Approximate values: calculated results with some random noise added.

The approximate r2SCAN meta-GGA value of the free energy change per solute atom on segregation from the bulk to grain boundaries for palladium in molybdenum at 900 K is about -1.02 eV.
Estimated free energy change per solute atom on segregation from the bulk to grain boundaries for iron in tungsten at 600 K (approximate r2SCAN meta-GGA): about -1.0 eV.
The free energy change per solute atom on segregation from the bulk to grain boundaries for La in Pd at 800 K, according to approximate r2SCAN meta-GGA, is -0.7 eV.
Approximate r2SCAN meta-GGA predicts the free energy change per solute atom on segregation from the bulk to grain boundaries for C in Ir at 900 K to be -1.5 eV.
The approximate r2SCAN meta-GGA value of the free energy change per solute atom on segregation from the bulk to grain boundaries for indium in copper at 650 K is -0.79 eV.
Based on approximate r2SCAN meta-GGA, the free energy change per solute atom on segregation from the bulk to grain boundaries for H in Cu at 850 K is estimated at about 0.00 eV.
Applied to silver in nickel at 700 K, approximate r2SCAN meta-GGA gives the free energy change per solute atom on segregation from the bulk to grain boundaries as -0.71 eV.
In approximate r2SCAN meta-GGA, the free energy change per solute atom on segregation from the bulk to grain boundaries associated with copper in nickel at 600 K is about -0.07 eV.
Note on molybdenum in rhodium at 500 K: free energy change per solute atom on segregation from the bulk to grain boundaries with approximate r2SCAN meta-GGA is about -0.21 eV.
The value we adopt for the approximate r2SCAN meta-GGA free energy change per solute atom on segregation from the bulk to grain boundaries of Tl in W at 900 K is about -1.8 eV.
Going by approximate r2SCAN meta-GGA, the free energy change per solute atom on segregation from the bulk to grain boundaries for hydrogen in gold at 500 K should be about 0.1 eV.
Result for N in W at 400 K, approximate r2SCAN meta-GGA level, free energy change per solute atom on segregation from the bulk to grain boundaries: about -3.24 eV.
Q: What is the approximate r2SCAN meta-GGA free energy change per solute atom on segregation from the bulk to grain boundaries for chlorine in rhodium at 650 K? A: -1.50 eV.
Approximate r2SCAN meta-GGA puts the free energy change per solute atom on segregation from the bulk to grain boundaries for iodine in cobalt at 750 K at -1.6 eV.
At the approximate r2SCAN meta-GGA level, the free energy change per solute atom on segregation from the bulk to grain boundaries for C dissolved in Co (hcp) at 500 K is about -0.67 eV.
